ML-r²SCAN+rVV10 shifted to the HSE06 gap predicts that C19H17NS2 (space group P-1) has a threshold energy for direct absorption of 1 per micrometer of 2.91 eV.

ML-r2SCAN gives Pd7IrO4(O2)6 (space group P1) an energy by which FM order is favored over the best competing order of -3 meV per magnetic atom.

ML-HSE06, of the electrons alone, at long wavelengths gives Pt2Rh2P4O13 (space group Pba2) a refractive index of 1.95.

ML-r2SCAN gives Ga12Co4CuS4 (space group Pmc21) a min. plasma freq. of 0.55 eV.

ML-r2SCAN gives Yb3(TeO6)(GaO3) (space group P2) a hole effective mass along the c axis of 10.7 m_e.

ML-r²SCAN+rVV10 predicts that Cr(110) deposited on Co-terminated CoSi(111) (remark: this method failed a lab check) has an adhesion energy Wad (capped at twice the metal's surface energy) of 4.05 J/m2.

ML-r²SCAN+rVV10 gives Cs5Ba4CuAs2PdBr14 (space group P2/m) a cohesive energy including spin-orbit coupling of 3.50 eV atom⁻¹.

ML-r2SCAN predicts that Pt3Y (space group P63/mmc) has a modulus of hydrostatic compression of 189 GPa.

ML-r2SCAN gives La2Eu6Dy3MgTa3O22 (space group P2/c) a F_vib(100 K) of 50.6 meV per atom.

ML-r²SCAN+U gives LaCu3O6 (space group C2/c) a specific heat at constant volume at 298 K of 0.446 J g⁻¹ K⁻¹.

ML-r2SCAN predicts that Zr9Zn3Co6Te2Rh (space group Amm2) has an imaginary relative permittivity (2nk) at 633 nm of 24.3.

ML-r²SCAN+U and HSE06 gives MnIn2IO8 (space group Cmmm) a maximum polar-mode LO frequency ωLO of 810 cm-1.

ML-r2SCAN predicts that GeSn2Cr (space group Cm) has an absorptive part of the interband relative permittivity at 5 eV of 7.24.

ML-r²SCAN+rVV10 shifted to the HSE06 gap gives Ba3VBSe7 (space group Pnma) a threshold energy for direct absorption of 1 per micrometer of 1.75 eV.

ML-r²SCAN+rVV10 predicts that K2CuInSb2 (space group Ibam) has an absorptive part of the interband relative permittivity at 1.25 eV of 3.26.

ML-r²SCAN+rVV10 and r²SCAN predicts that CaSn2Br6 (space group C2/m) has a polaronic binding energy of a conduction electron of 69 meV.